Estimated by a model fitted to DFT

Crystal; Symmetry; Case; Functional; Result
4H-silicon carbide; -; Cu–vacancy complex (Cu_i–V_Si); surrogate HSE06; binding energy of the complex (V_Si^- + Cu_i^+ → (V_Si–Cu_i)^0, positive if bound) 3 eV
monoclinic HfO2; P21/c; N on O's site next to Sn on Hf's site; estimated HSE06; binding energy of the complex (N_O^4+ + Sn_Hf^0 → (N_O–Sn_Hf)^4+, positive if bound) 0.36 eV
InGaZnO4; P2/m; Si on Ga's site next to a vacancy of In, an ordered alloy; ML-HSE06; binding energy of the complex (Si_Ga^+ + V_In^2- → (Si_Ga–V_In)^-, positive if bound) 0.86 eV
gallium nitride; -; Nb–As complex (Nb_Ga–As_N); surrogate HSE06; binding energy of the complex (As_N^0 + Nb_Ga^+ → (As_N–Nb_Ga)^+, positive if bound) 0.36 eV
α-quartz SiO2; P3221; Al on Si's site next to Y on Si's site; ML-predicted HSE06; binding energy of the complex (Fermi energy at the valence band edge, positive if bound) 1.26 eV